Estimated by a model fitted to DFT

[ML-r²SCAN+rVV10] film of c-BN(100) on CsF(110): work of separation = 0.56 J/m^2
[ML-r²SCAN+rVV10] film of V2C(010) on HoHg(111): work of separation = 3.28 J/m^2
[ML-r²SCAN+rVV10] film of TiSi2(010) [Fddd] on Cs2PbCl6(111) (remark: this method failed a lab check: work of separation): work of separation = 1.42 J/m^2
[ML-r²SCAN+rVV10] film of NbGe2(0001) on ZrRh3(111): work of separation = 4.43 J/m^2